Machine-learning estimates for possibly hypothetical materials

With ML-r²SCAN, we obtain for a-Al₀.₄₂Hf₀.₄Ta₀.₁₈O₁.₈₈ (remark: a learned potential made the glass) a static relative permittivity ε_r of 14.7. With ML-r²SCAN, we obtain for a-Hf₀.₆B₀.₂₄Ta₀.₁₆O₁.₉₆ (remark: a learned potential made the glass) a static relative permittivity ε_r of 15.2. With ML-r²SCAN, we obtain for a-AlLaOxNy (Al:La = 78:22, O:N = 59:41) (remark: a learned potential made the glass) a static relative permittivity ε_r of 13.9. With ML-r²SCAN, we obtain for amorphous In58Hf20Al15Zn7 oxide (remark: a learned potential made the glass) a static relative permittivity ε_r of 15.8. With ML-r²SCAN, we obtain for a-SiBBaOxNy (Si:B:Ba = 54:36:10, O:N = 60:40) (remark: a learned potential made the glass) a static relative permittivity ε_r of 6.35. Calculations on amorphous Mg52Ti23Hf20Te5 oxide with ML-r²SCAN (remark: a learned potential made the glass) yield a static relative permittivity ε_r of 16.8. With ML-r²SCAN, we obtain for a-HfAlOxNy (Hf:Al = 67:33, O:N = 60:40) (remark: a learned potential made the glass) a static relative permittivity ε_r of 19.2. Calculations on amorphous As40Ge18S17Te25 with ML-r²SCAN (remark: a learned potential made the glass) yield a static relative permittivity ε_r of 15.8.